Calculated results with some random noise added

formula; space group; system; method; result
baddeleyite-type hafnium oxide; -; H(i)–Si(Hf) center; approximate HSE06; binding energy Eb (positive means attraction) for Si(Hf)^{×} + H(i)^{•} → (Si(Hf)–H(i))^{•} 1.21 eV
wurtzite GaN; P63mc; Li on Ga's site next to Zn on Ga's site; approximate HSE06; binding energy Eb (positive means attraction) for Li(Ga)′′ + Zn(Ga)′ → (Li(Ga)–Zn(Ga))′′′ -0.75 eV